These calculated values have been blurred a little, so none is exact.

For the Schottky barrier height for electrons for ReB2 on F-terminated diamond(111) (remark: this method failed its lab check), the approximate r2SCAN with HSE06 band edges value is about 0.77 eV.
This section concerns Be on Ga's site next to In on Ga's site in beta-Ga2O3 (C2/m), whose complex binding energy (Fermi level at the host's own trapped hole's level, positive means attraction) in approximate DFT-HSE06 is about -0.4 eV.
Turning to a MoTe2/PtSeTe van der Waals heterostructure (remark: this method failed a lab check: barrier for holes), the approximate r2SCAN+rVV10 with HSE06 band edges valence band lineup (PtSeTe measured from MoTe2) amounts to 0.19 eV.
At the approximate DFT-HSE06 level, the complex binding energy (Mg_Si^2- + F_i^- -> (Mg_Si–F_i)^3-, positive means attraction) for Mg substituting for Si next to interstitial F (Mg_Si–F_i) in alpha-quartz SiO2 (remark: Mg_Si–F_i(-3) may not be converged; Mg_Si–F_i can rearrange into a lower defect; F_i can rearrange into a lower defect) is about -1.05 eV.
System: C on Ga's site next to Ca on Ga's site in wurtzite GaN (P63mc); functional: approximate DFT-HSE06; complex binding energy (neutral defects, positive means attraction): about 4.6 eV.
Approximate r2SCAN (Ansatz, relaxing) segregation energy normalised per defect for the B-doped W Σ5(310) GB (interstitial site 1): -4.39 eV.
Approximate DFT-r2SCAN | S in Pt at 850 K | segregation free energy at grain boundaries (ΔF_seg) | about -1.1 eV
The approximate DFT-r2SCAN value of the ideal work of separation with unrelaxed surfaces for IrRu on amorphous ZrO2 (remark: a learned potential made the glass) is 2.4 J/m^2.
With exchange and correlation described by approximate HSE06 with spin–orbit coupling, the conduction band lineup (Al0.25Ga0.75P measured from AlAs0.375P0.625) for AlAs0.375P0.625/Al0.25Ga0.75P on Al0.1875Ga0.8125P(001) is about 0.4 eV.
The table lists the approximate r2SCAN with hybrid band edges conduction band offset (Zr0.9Al0.1O1.95 relative to AlGaAs2) for amorphous Zr0.9Al0.1O1.95 on AlGaAs2 (remark: a learned potential made the glass; this method failed its lab check) as about 1.3 eV.
Density functional theory with approximate DFT-r2SCAN puts the donor level (0/+) above Ev for a S substitutional next to a Te substitutional (S_Si–Te_Si) in Si at 0.97 eV.
In the case of Zn0.875Cd0.125Se/Hg0.125Zn0.875Se on ZnSe(001), the conduction band lineup (Hg0.125Zn0.875Se measured from Zn0.875Cd0.125Se) from approximate HSE06 with spin–orbit coupling is -0.2 eV.
[approximate r2SCAN+rVV10 with HSE06 band edges] The valence band lineup (HfS2 measured from MgI2) for MgI2 on HfS2 (remark: this method failed a lab check: barrier for holes) is about -0.02 eV.
Applied to monoclinic Pt6Si5 (001) deposited on cubic LiCl (100) (remark: this method failed a lab check: a barrier's change between two metals on one substrate), approximate r2SCAN+rVV10 with HSE06 band edges gives the Schottky barrier height for holes as 4.23 eV.
